| Crystal | Space group | System | Theory | Remark | Result |
|---|---|---|---|---|---|
| Zn0.6875Cd0.3125S0.8125Se0.1875/Si1−xGex (x = 0.125) interface on In0.1875Al0.25Ga0.5625As(110) | - | - | ML-HSE06 + spin-orbit coupling | this method failed a lab check | VBO (first layer relative to the second layer) -1.36 eV |
| amorphous SiO2–GeO2–B2O3 (85.3 mol% SiO2, 13.2 mol% GeO2, 1.5 mol% B2O3) | - | - | ML-r²SCAN+rVV10 | a learned potential made the glass | density ρ 2.41 g/cm^3 |
| Na2CuCl2F2 | #64 | - | ML-HSE06 | - | predicted electronic band gap 3.71 eV |
| CsHgAsSe3 | P21/c | - | ML-r²SCAN+rVV10 | - | m_e* 0.74 mₑ |
| β-Al0.75Ga1.25O3/β-Al1.5Ga0.5O3 on β-AlIn0.25Ga0.75O3(−201) | - | - | an ML model of a dielectric-dependent hybrid + spin-orbit coupling | this method failed a lab check | CBO (second layer relative to the first layer) 0.64 eV |
| interface between V3B2 and ZnO (000-1) | - | - | ML-r²SCAN with HSE06 band edges | this method failed a lab check | n-type SBH 0.11 eV |
| LaCrO3 | Pnma | neutral O vacancy, O-rich | ML-r²SCAN+U | - | energy of formation 5.86 eV |
| amorphous Al3Sb2Te39Se56 (at.%) | - | - | ML-r²SCAN+rVV10 | a learned potential made the glass | energy of formation from the elements 0.02 eV/atom |
| Rh (100) contact to 1L-phosphorene | - | - | ML-r²SCAN+rVV10 with HSE06 band edges | this method failed a lab check | n-type SBH 0.38 eV |
| ZrTiMn4 | F-43m | (100) surface | ML-r²SCAN | - | surface formation energy 2.11 J/m^2 |
| ZrPd2Ag3 | #129 | - | ML-r²SCAN | - | resistivity ρ at 300 K 15.8 μΩ·cm |
| MnTe | Fm-3m | neutral Te vacancy, Te-rich | ML-r²SCAN | - | energy of formation 2.94 eV |
| Rh (111) on fluorite-type CaF2 (110) | - | - | ML-r²SCAN+rVV10 with HSE06 band edges | - | n-type SBH 4.77 eV |
| ZrS (001) [P4/nmm]/MgF2 (100) [P42/mnm] stack | - | - | ML-r²SCAN+rVV10 | this method failed a lab check | work of separation 0.36 J/m^2 |
| Tl2Sb4TeO10 | Pmna | - | ML-r²SCAN | - | static dielectric constant 23.0 |
| Zr3TiN4 | Pm-3m | Ti and Zr on each other's sites, charge: 0 | ML-r²SCAN | - | formation energy of a pair of neighbouring anti-site defects -0.25 eV |
| MoO(OH) | #87 | - | ML-HSE06 | - | predicted electronic band gap 2.65 eV |
| amorphous Si0.87Ti0.08Y0.05O1.18N0.53 | - | - | an ML model of a learned potential | - | density ρ 2.73 g/cm^3 |
| glassy Ta$_{0.42}$Ge$_{0.41}$Hf$_{0.17}$O$_{2.21}$ | - | - | ML-r²SCAN | a learned potential made the glass | DC dielectric constant 12.0 |
| NbIr (101) [P4/mmm]/PbS (111) [Fm-3m] stack | - | - | ML-r²SCAN+rVV10 | this method failed a lab check | work of separation 1.70 J/m^2 |
| amorphous Ir43B57 (at.%) | - | - | ML-r²SCAN | a learned potential made the glass | energy of formation from the elements -0.15 eV/atom |
| Cs2PbBrCl3 | #107 | - | ML-r²SCAN+rVV10 | - | heat of formation -1.88 eV/atom |
| amorphous Fe66Ti6B28 (at.%) | - | - | ML-r²SCAN | a learned potential made the glass | density ρ 6.96 g/cm^3 |
| SrCaSn | #62 | point defect Al_i, under the most favorable growth conditions for the defect | ML-r²SCAN with HSE06 band edges | further charges may be stable | defect formation energy E^f for a mid-gap Fermi level 1.87 eV |